Neural-network predictions for materials that may not exist (not first-principles results).

| Formula | Symmetry | System | Theory | Remark | Result |
|---|---|---|---|---|---|
| junction between In0.375Ga0.625As0.8125Sb0.1875 and Al0.0625Ga0.9375As0.5625P0.4375 grown on GaAs(001) | - | - | ML-HSE06 with spin–orbit coupling | this method failed a lab check | ΔE_c (Al0.0625Ga0.9375As0.5625P0.4375 relative to In0.375Ga0.625As0.8125Sb0.1875) 0.54 eV |
| monoclinic MgCuF5 | P21/c, monoclinic | - | ML-r²SCAN | - | m_h* 14.3 mₑ |
| FeRe2O9 | Cmc21 | - | ML-r2SCAN+U+rVV10 and HSE06 | - | clamped-ion dielectric permittivity ε(∞) 3.58 |
| amorphous Te64Bi22Nb14 oxide | - | - | ML-r2SCAN+rVV10 | a learned potential made the glass | density ρ 6.11 g cm⁻³ |
| orthorhombic ordered GeTe0.5S0.5 | Pmc21, orthorhombic | - | ML-r2SCAN+rVV10 | without LO-TO splitting | ω_max(Γ) 272 cm^-1 |
| orthorhombic PtP2O6 | Pmna, orthorhombic | Cl_O | ML-DD-RSH-CAM | further charges may be stable | (+/0) donor level above the valence band 3.76 eV |
| cubic Co3Mn | Fm-3m, cubic | - | ML-PBEsol with spin–orbit coupling | - | ρ(300 K) 6.5 micro-ohm cm |
| monoclinic Cs4Te3SeS2 | C2, monoclinic | - | ML-r2SCAN+rVV10 | - | average lattice thermal conductivity κ_L at 300 K without isotope scattering (Boltzmann transport equation, r2SCAN) 0.45 W/m·K |